Machine-learning estimates, not calculations

| Formula | Symmetry | System | Theory | Result |
|---|---|---|---|---|
| alpha-quartz SiO2 | P3221 | As on Si's site next to Y on Si's site | estimated HSE06 | binding energy E_b (Fermi energy at the conduction band edge, positive means attraction) -0.36 eV |
| HfO4Zr | Pc | F–Ag complex (F_O–Ag_Hf), alloy with ordered site occupancy | ML-HSE06 | binding energy E_b (Fermi level at the host's own trapped hole's level, positive means attraction) 0.36 eV |
| zincblende CSi | - | Ni–F complex (Ni_i–F_Si) | surrogate HSE06 | binding energy E_b (Fermi energy at mid-gap, positive means attraction) 1.41 eV |
| Ge | - | O–Pt complex (O_i–Pt_Ge) | ML-predicted HSE06 | binding energy E_b (Fermi energy at the conduction band edge, positive means attraction) 0.42 eV |